formula; symmetry; case; functional; result
GeSi; F-43m; (110) slab; ML-RPBE; adsorption energy of H by RPBE -0.31 eV
PbTaS2; P-6m2; (11-20) surface; ML-RPBE; adsorption energy of COOH by RPBE -1.10 eV
SiTeSe; C2/c; (001) slab; an ML model of the study of adsorption in HSE06 (starting from r2SCAN's structures); adsorption energy of O by HSE06 1.54 eV
Ga8C; P2_1; (001) slab; ML-DFT (r2SCAN); adsorption energy of H by r2SCAN -0.06 eV